crystal	space group	case	theory	remark	result
C17H9F4N	P-1, No. 2	-	ML-r2SCAN+rVV10	-	hole mass 7.8 m_e
InSc2F9	P321	-	ML-r2SCAN	-	electronic permittivity 2.12
BaGeF4	Cmc21, No. 36	neutral missing barium atom, Ba-rich limit	ML-r2SCAN+U	-	defect formation energy 9.78 eV
Sc30WC9Br8Cl28	P-4m2, No. 115	-	ML-HSE06	-	estimated band gap 0.00 eV
Bi2SeS2	R-3m, No. 166	(01-15) slab, from the bulk band edges	ML-r2SCAN+rVV10	-	ionization potential 5.54 eV
Ba3Pt7Sn2	R-3m	-	ML-r2SCAN	-	energy of formation -0.78 eV per atom
β-Al0.25In0.5Ga1.25O3/β-AlIn0.25Ga0.75O3 on β-Al1.5In0.25Ga0.25O3(−201)	-	-	an ML model of a dielectric-dependent hybrid + spin-orbit coupling	this method failed a lab check	hole barrier from the first layer into the second 0.46 eV
copper indium bromide CuInBr4	P-42c, No. 112	phosphorus substituting for bromine	an ML model of the study of a defect (r2SCAN+rVV10, against HSE06's band edges)	further charges may be stable	defect's formation energy in mid-gap, under the growth that favours it 2.09 eV
magnesium molybdenum fluoride MgMoF6	R-3, No. 148	-	ML-HSE06	-	electronic permittivity 2.19
Ga2TeF4	Cmcm, No. 63	-	ML-r2SCAN+rVV10	-	estimated band gap 1.30 eV
lead palladium sulfide PbPd6S8	Pm-3, No. 200	(110) slab	ML-r2SCAN	-	surface energy 0.80 J/m²
SrRuO2(OH)2	Fdd2, No. 43	-	ML-r2SCAN	-	energy of formation -1.62 eV per atom
Re(0001) on BN(110) (zinc blende structure)	-	-	ML-r2SCAN+rVV10 with HSE06 band edges	-	electron barrier 3.21 eV
TaC (100)/1L-WS2 junction	-	-	ML-r2SCAN+rVV10 with HSE06 band edges	this method failed a lab check	electron barrier 0.22 eV
a-Ge34Si6Te60	-	-	ML-r2SCAN+D3	a learned potential made the glass	estimated gap without tail states 0.96 eV
MgPd11P2	P4/mmm	-	ML-r2SCAN	-	plasma frequency 3.75 eV